{"formula": "Na2AgCaO4", "sg": "P2/m", "xc": "ML-r²SCAN+U", "hole mass [m_e]": 3}
{"formula": "CuCNH2S2", "sg": "P212121, orthorhombic", "xc": "ML-DFT (r2SCAN)", "predicted band gap [eV]": 1.8}
{"formula": "Cu4Fe", "sg": "I4/m, tetragonal", "xc": "ML-r²SCAN+rVV10", "formation energy [eV per atom]": 0.1}
{"formula": "crystalline MoC/amorphous ZrO2 interface, with 2 O/nm² at the interface", "xc": "ML-DFT (r2SCAN)", "remark": "a learned potential made the glass", "unrelaxed work of separation [J/m²]": 3.1}